Values estimated by a neural network for materials that may not exist (not simulated directly).

ML-HSE06 hybrid DFT predicts that Cl on S's site in CaS [Fm-3m] (remark: further charges may be stable) has a donor ionization energy (0/1+) of 0.02 eV.

ML-r2SCAN meta-GGA predicts that Hg2AgClH2 [Immm] has a vibrational free energy F_vib at T = 50 K of 74.6 meV/atom.

ML-r2SCAN shifted to the HSE06 gap predicts that GdAlCO [R-3m] has a maximum theoretical PV efficiency for a 0.5-micrometer-thick absorber (direct absorption only) of 17.2 %.

ML-r2SCAN meta-GGA gives TiAl7O8F9 [C2/m] a ⟨ωph⟩ of 435 cm⁻¹.

ML-r2SCAN meta-GGA gives Ti3Zr2Pt3 [P63/mcm] an imaginary part of the interband dielectric function at 0.75 eV of 46.8.

ML-r2SCAN meta-GGA gives Y3Mg3Cu2Ga [P-62m] a single-crystal elastic constant C44 of 44.0 GPa.

ML-r2SCAN+rVV10 predicts that NaCl (110) covered by Sn (100) has an interface spacing of 3.22 Å.

ML-r2SCANh gives Ag16Ni8HfSi7Se32 [I-4] a predicted fundamental gap including spin–orbit effects of 1.31 eV.